Surrogate-model predictions

| Compound | Functional | Remark | Work of separation [J/m²] |
|---|---|---|---|
| Ta2C(10-10) on LuRh2(110) | ML-r2SCAN+rVV10 | - | 5.2 |
| Ga(010) on top of TiO2(001) (brookite structure) | ML-r2SCAN+rVV10 | this method failed a lab check: a work of adhesion's change between two substrates | 0.8 |
| P63/mmc Ru(10-10) on Pna21 BiInO3(100) | ML-r2SCAN+rVV10 | this method failed a lab check: work of separation | 2.2 |
| YbHg(110) on WSi2(101) | ML-r2SCAN+rVV10 | - | 2.4 |
| BaMoO3(110) on IrGe(001) | ML-r2SCAN+rVV10 | - | 1.1 |
| Al3Sc(111) on top of BeO(10−10) (wurtzite structure) | ML-r2SCAN+rVV10 | this method failed a lab check: a work of adhesion's change between two substrates | 0.6 |
| V2C(110) on BeSe(110) | ML-r2SCAN+rVV10 | this method failed a lab check: work of separation | 2.3 |
| FeRh(110) on TiSi2(001) (Fddd) | ML-r2SCAN+rVV10 | - | 3.7 |
| Pm-3m RbCaF3(110) on I-42d AgAlTe2(110) | ML-r2SCAN+rVV10 | - | 0.9 |
| Cmcm BaPdS2(010) on P3121 BaZnO2(10-10) | ML-r2SCAN+rVV10 | - | 1.3 |
| Pt3Si(11-1) on Zr2InN(0001) | ML-r2SCAN+rVV10 | - | 5.3 |
| PdCoO2(01-12) on Be(0001) | ML-r2SCAN+rVV10 | - | 2.8 |
| MoC(10-10) on TeO2(100) | ML-r2SCAN+rVV10 | this method failed a lab check: work of separation | 0.4 |
| Fm-3m PbTe(110) on R-3m Sr3P2O8(01-12) | ML-r2SCAN+rVV10 | - | 0.5 |
| Cu3TaS4(100) on orthorhombic CaSnO3(010) | ML-r2SCAN+rVV10 | - | 1.1 |
| I-4 Ni3P(100) on Fm-3m BaS(100) | ML-r2SCAN+rVV10 | this method failed a lab check: work of separation | 1.4 |
| Pt2Si3(0001) on TeO2(110) | ML-r2SCAN+rVV10 | this method failed a lab check: work of separation | 2 |
| PtSb(10-11) on YPo(100) | ML-r2SCAN+rVV10 | - | 2 |
| Zr(10-10) on MgI2(0001) | ML-r2SCAN+rVV10 | this method failed a lab check: work of separation | 0.5 |
| P4/mmm CuAu(001) on Pm-3m KTaO3(100) | ML-r2SCAN+rVV10 | this method failed a lab check: work of separation | 0.5 |
| FeCo(110) on Al2TiO5(010) | ML-r2SCAN+rVV10 | this method failed a lab check: work of separation | 1.6 |
| α-W(110) on ZnSb(100) | ML-r2SCAN+rVV10 | this method failed a lab check: work of separation | 2.6 |
| Hf(0001) on top of N-ended Ta2N(−12−11) (ε-Fe2N structure) | ML-r2SCAN+rVV10 | this method has passed no lab check, and failed one on pairs that react | 4.9 |
| TiN(100) on t-HfO2(100) | ML-r2SCAN+rVV10 | this method failed a lab check: work of separation | 1.6 |